Estimates for ideal, clean interfaces

{"formula": "YMg(110)/ScB12(110) interface", "xc": "ML-estimated r²SCAN+rVV10", "work of separation [J/m²]": 4.3}
{"formula": "P6/mmm TaB2(10-11) on Fm-3m Ag(111)", "xc": "ML-estimated r²SCAN+rVV10", "work of separation [J/m²]": 2}